Properties predicted by machine learning (not simulated directly).

KTaSeSb (P63mc); ML-r²SCAN+rVV10; bulk modulus: 55 GPa
Si14Ag2Ru3Rh3 (R-3c); ML-r²SCAN; bulk modulus: 166 GPa